# A fitted model's guesses for known or invented materials

Crystal; Space group; System; Method; Lattice thermal conductivity along [001] [W/(m·K)]
SrCrAs2O7; P2_1/c, #14; at 300 K; ML-r2SCAN+U; 2.54
Cs2RbPaS4; P2/m, #10; at 300 K; ML-r2SCAN+rVV10; 0.87